Machine-learning estimates for possibly hypothetical materials (not first-principles results).

hexagonal TiCu12Ge2WS16 (No. 186), at T = 300 K; ML-DFT (r2SCAN); ω at 90% κph accumulation 51.8 1/cm
cubic zinc sulfide (110)/PdCu3(111); ML-r2SCAN+rVV10; minimum distance across the interface d_min 2.27 angstrom
monoclinic Ba3CoNiNO9 (No. 15); ML-r2SCAN+U; energy offset ΔE to the next same-spin valence band 0.007 eV
hexagonal SrCu(CO3)F2 (No. 176); ML-DFT (r2SCAN); log-log slope of magnetic moment versus volume 0.03
orthorhombic Ba6TeS4 (No. 63); ML-r2SCAN+rVV10; phonon free energy at 600 K -217 meV per atom
hexagonal Ga28Te2Pd22Cl7 (No. 186); ML-DFT (r2SCAN); perceptual lightness L* 76.7
Li3CoH6 (Pnma); ML-hybrid DFT (HSE06); predicted direct gap Eg^dir 4.32 eV
Nb2ON (R-3m); ML-DFT (r2SCAN); speed of sound (longitudinal) 7.56 km s⁻¹
VCrWSe7 (P4/nmm); ML-r2SCAN+rVV10; C44 12.2 GPa
Co4Rh4Si (I4/mmm); ML-DFT (r2SCAN); magnetization M 1.096 μ_B/atom
rhombohedral RhZnGe4 (No. 160); ML-DFT (r2SCAN); R at λ = 650 nm 60.4 %
trigonal Ni2Pt3Ag (No. 164); ML-DFT (r2SCAN); net magnetization 0.323 T
hexagonal Ce3CuGeS7 (No. 173); ML-DFT (r2SCAN); phonon free energy at 600 K -139 meV per atom
monoclinic Co2TaS6 (No. 12); ML-r2SCAN+rVV10; imaginary dielectric function ε2 (interband only) at 0.5 eV 12.2
tetragonal ZrCuGe (No. 139); ML-DFT (r2SCAN); E(lowest non-FM order) − E(FM) 0 meV per magnetic atom
orthorhombic K3Ba3Al2Ni6Bi9 (No. 53); ML-r2SCAN+rVV10; elastic anisotropy (universal index) 0.33